Machine-learning estimates, not calculations

Formula, Method, Remark, Work of separation [J/m²]
film of Pd(111) on TiSb2(101), surrogate r2SCAN+rVV10, -, 3.23
I4/mcm Ir3Si(001) on P6/mmm ThIr5(10-10), surrogate r2SCAN+rVV10, -, 4.69
film of ErSb(100) on In(001), surrogate r2SCAN+rVV10, -, 0.9
film of IrO2(100) on TiNb3O6(10-11), surrogate r2SCAN+rVV10, this method failed a lab check: work of separation, 1.92
film of Cr2AlC(0001) on Bi2O2Se(103), surrogate r2SCAN+rVV10, this method failed a lab check: work of separation, 2.6
TiSi-terminated Ti5Si3(0001) (Mn5Si3 type) covered by Be(0001), surrogate r2SCAN+rVV10, "this method has passed no lab check, and failed one on pairs that react", 3
film of Mo5Si3(101) on Li(110), surrogate r2SCAN+rVV10, -, 2.17
film of RuAl(100) on Ag(110), surrogate r2SCAN+rVV10, -, 2.86
film of δ-NbN(100) on AcOCl(001), surrogate r2SCAN+rVV10, this method failed a lab check: work of separation, 0.64
Fm-3m CoSi2(110) on Pm-3m MgPd(100), surrogate r2SCAN+rVV10, -, 3.34
Pm-3m LuPd(100) on Im-3m V(100), surrogate r2SCAN+rVV10, -, 3.49
film of Cs2GeF6(110) on HfSiO4(101), surrogate r2SCAN+rVV10, -, 0.53
film of BaCl2(001) on ZnSe(111)B, surrogate r2SCAN+rVV10, -, 0.63
B-terminated ScB2(11−21) (aluminium diboride type) covered by Al(001), surrogate r2SCAN+rVV10, "this method has passed no lab check, and failed one on pairs that react", 2.95
film of Ni3Sn4(100) on FePt(100), surrogate r2SCAN+rVV10, -, 3.66
film of MoP(10-10) on Ta5B6(111), surrogate r2SCAN+rVV10, -, 3.45
P-3m1 CaI2(0001) on Fm-3m AgBr(100), surrogate r2SCAN+rVV10, -, 0.27
film of CaH2(011) on As2Te3(001), surrogate r2SCAN+rVV10, -, 0.55
film of YGa2(10-11) on MgSiAs2(110), surrogate r2SCAN+rVV10, this method failed a lab check: work of separation, 1.4
film of SiO2(001) (I-42d) on Li2CeP2(0001), surrogate r2SCAN+rVV10, -, 1.81
film of CoPt(001) on MgAu(100), surrogate r2SCAN+rVV10, -, 3.09
P63mc PbI2(0001) [4H polytype] on Pnma Sb2Se3(100), surrogate r2SCAN+rVV10, -, 0.17
film of Cu3Au(100) on HfMo2(110), surrogate r2SCAN+rVV10, -, 4.21
film of CoSi(111) on RbHoO2(0001), surrogate r2SCAN+rVV10, this method failed a lab check: work of separation, 0.59